Compound	Space group	Case	Theory	Remark	Result
Mg3ZnS4	P-43m	Mg and Zn on each other's sites, charge: 0	ML-r²SCAN	-	energy to exchange two nearby atoms -0.08 eV
Y12Lu3Ge4Te6S6	C2/m	(001) facet	ML-r²SCAN+rVV10	-	work function 4.10 eV
TiNbO3N	P21/c	-	ML-HSE	-	static dielectric constant 47.5
Tb4MgGa6Al6	Im-3m	-	ML-r²SCAN, quasi-harmonic to first order	-	mean linear thermal expansion at 300 K by r2SCAN 15.2 10⁻⁶/K
a-Mg0.37Si0.32Al0.31O1.48	-	-	ML-HSE	a learned potential made the glass	predicted gap with tail states 5.26 eV
TaNbV6GaAu	R3	-	ML-r²SCAN	-	bulk modulus 175 GPa
BiZrPaO6	P-31c	-	ML-r²SCAN	-	mean electron effective mass 8.0 m_e
lanthanum indate (LaInO3)	Pnma	chlorine substitutional on oxygen	ML-r²SCAN with HSE06 band edges	further charges may be stable	transition level above valence band (0/-1) 4.19 eV
TiSi2(001) (Cmcm) on a SrMg2As2(10-11) (P-3m1) substrate	-	-	ML-r²SCAN+rVV10 with HSE06 band edges	this method failed a lab check	electron barrier 1.08 eV
a-Si0.47B0.28Al0.2Na0.05O1.69	-	-	ML-r²SCAN+rVV10	a learned potential made the glass	Young's modulus 55 GPa
ZnSn3HBr3O3	P-1	-	ML-HSE	-	predicted band gap 3.17 eV
ZnBeTe2	P3m1	-	ML-HSE	-	predicted band gap 2.50 eV
InTe2S	Cmcm	-	ML-r²SCAN	-	plasma energy in r2SCAN 6.01 eV
As(0001)/ML ZrS2	-	-	ML-r²SCAN+rVV10 with HSE06 band edges	this method failed a lab check	electron barrier 0.26 eV
Sc3GaO6	R-3	(21-34) facet, from the bulk band edges	ML-r²SCAN	-	ionization energy 6.31 eV
Ga2Ni7GeC2	P3m1	neutral Ni vacancy, Ni-rich	ML-r²SCAN	-	formation energy 0.41 eV